| compound | space group | method | elastic shear modulus [GPa] |
|---|---|---|---|
| orthorhombic Ga₂IrO₆ | Pnnm, #58 | ML-r2SCAN meta-GGA | 74 |
| tetragonal Ga₄Zr₃S₈ | I4/mmm, #139 | ML-r2SCAN meta-GGA | 29.9 |
| monoclinic Sr₂Ca₄P₂W₂O₁₇ | Cm, #8 | ML-r2SCAN meta-GGA | 38.2 |
| hexagonal Sc₃AlN₄ | P6₃mc, #186 | ML-r2SCAN meta-GGA | 89 |
| Ti3FeNi2SnPt | F-43m | ML-r2SCAN meta-GGA | 57 |
| hexagonal Ca₂Y₃Ag₂₀Pt₅ | P6/mmm, #191 | ML-DFT (PBEsol) | 35.7 |
| tetragonal MgCo₂Pd₉ | P4/mmm, #123 | ML-r2SCAN meta-GGA | 58 |
| Tl2Mn2OF6 | P-1 | ML-r2SCAN+U | 17.9 |
| Ti2Co3Ga | P-3m1 | ML-r2SCAN meta-GGA | 104 |
| NaNbN2 | R3 | ML-r2SCAN meta-GGA | 24.0 |
| orthorhombic Sc₄AsP₃ | Cmmm, #65 | ML-r2SCAN meta-GGA | 69 |
| Cu5Zn2Al2 | C2/m | ML-r2SCAN meta-GGA | 46.4 |